Estimates for ideal, clean interfaces

Compound  Theory  Remark  Work per unit area to separate the interface into two free surfaces [J/m^2]
Td-TaIrTe4(001) on bcc Li(110)  estimated r2SCAN+rVV10  -  1.2
fcc Cu(100) on monoclinic MgV2O6(10-1)  estimated r2SCAN+rVV10  this method failed a lab check: work of separation  1.1
P63/mmc CrSb(10-10) on Fm-3m CaSe(100)  estimated r2SCAN+rVV10  this method failed a lab check: work of separation  0.3
P42/mnm GeO2(100) on Pnma SrZnO2(001)  estimated r2SCAN+rVV10  -  1.3
β-Mg2Si(110) on tetragonal CuInS2(110)  estimated r2SCAN+rVV10  -  1.2
cubic RuAl(100) on TaN(11-20) [P-62m]  estimated r2SCAN+rVV10  -  4.9
fcc Co(111) on rhombohedral SrSn2As2(0001)  estimated r2SCAN+rVV10  -  1.5
hexagonal ScB2(0001) on bcc Li(100)  estimated r2SCAN+rVV10  -  4.2
orthorhombic CaAg(010) on cubic NaCl(100)  estimated r2SCAN+rVV10  this method failed a lab check: work of separation  0.4
orthorhombic CaTi2O4(010) on TiO2(110) [P42/mnm]  estimated r2SCAN+rVV10  this method failed a lab check: work of separation  1.6
CsCl-type TbZn(111) on cubic CdS(111)B  estimated r2SCAN+rVV10  this method failed a lab check: work of separation  2.9
half-Heusler ZrCoBi(100) on zircon-type NbBO4(110)  estimated r2SCAN+rVV10  -  1.8
body-centered tetragonal In(101) on orthorhombic BaAg2(011)  estimated r2SCAN+rVV10  -  1.2
orthorhombic Y4C5(110) on hexagonal WC(10-11)  estimated r2SCAN+rVV10  -  3.1
hcp Lu(10-10) on tetragonal TaP(103)  estimated r2SCAN+rVV10  -  3.6
CsCl-type PrHg(111) on orthorhombic InI(010)  estimated r2SCAN+rVV10  this method failed a lab check: work of separation  1.5